{"compound": "Fe (110)/TaN-terminated Ta2N (10−11) stack", "method": "ML-r²SCAN+rVV10", "remark": "this method failed a lab check", "work of separation [J/m²]": 3.47}
{"compound": "Nb3Co–HfO2 interface, with 7 interfacial O atoms per nm²", "method": "ML-r2SCAN", "remark": "a learned potential made the glass; this method failed a lab check", "effective work function [eV]": 4.12}
{"compound": "α-Ga2O3 (0001) covered by ScAg", "method": "ML-r2SCAN", "interface energy [J/m²]": -5.39}
{"compound": "diyttrium triselenide(100) surface", "space_group": "C2/m, No. 12", "system": "from the bulk band edges", "method": "ML-r²SCAN+rVV10", "ionization energy [eV]": 5.62}
{"compound": "silver metatitanate(001) surface", "space_group": "C2/c, No. 15", "method": "ML-r²SCAN+U+rVV10", "ionization energy [eV]": 5.64}
{"compound": "As3Au2Fe3Ge4Pt7", "space_group": "R3m, No. 160", "method": "ML-r²SCAN+rVV10", "shear modulus [GPa]": 32.4}
{"compound": "Cu3VS4 (110) contacted by Pd3Te2 (010)", "method": "ML-r²SCAN+rVV10 with HSE06 band edges", "remark": "this method failed a lab check", "electron barrier [eV]": 1.10}
{"compound": "GaAs (001) covered by Nb3In", "method": "ML-r²SCAN with HSE06 band edges", "remark": "this method failed a lab check", "electron barrier [eV]": 0.59}
{"compound": "lanthanum copper silicide (La2CuSi2)", "space_group": "P-6m2, No. 187", "method": "ML-r2SCAN", "bulk modulus [GPa]": 76}
{"compound": "Hf3Pb–HfO2 interface, with 7 interfacial O atoms per nm²", "method": "ML-r2SCAN", "remark": "a learned potential made the glass", "unrelaxed work of separation [J/m²]": 3.40}
{"compound": "Fe-V-Zn compound Fe2VZn", "space_group": "Fm-3m, No. 225", "system": "(311) surface", "method": "ML-r2SCAN", "work function [eV]": 4.01}
{"compound": "β-(InxGa1−x)2O3 (x = 0.125)/β-AlxIn1−xGaO3 (x = 0.5) heterostructure, (010) orientation, at the in-plane lattice constant of β-AlIn0.25Ga0.75O3", "method": "an ML model of a dielectric-dependent hybrid + SOC", "remark": "this method failed a lab check", "electron barrier from the first layer into the second [eV]": 0.12}
{"compound": "a-Si27.1Mg5.7B2.9O64.3", "method": "ML-r²SCAN+rVV10", "remark": "a learned potential made the glass", "Young's modulus [GPa]": 67}
{"compound": "rubidium magnesium mercury fluoride (Rb3MgHg2F9)", "space_group": "P-3m1, No. 164", "method": "ML-r2SCAN", "electron effective mass [electron masses]": 0.53}
{"compound": "B2BiHO5", "space_group": "Pmma, No. 51", "method": "ML-DD-r²SCANH with spin-orbit coupling", "estimated band gap [eV]": 5.38}
{"compound": "disodium telluride", "space_group": "P212121, No. 19", "method": "ML-r2SCAN", "shear modulus [GPa]": 10.1}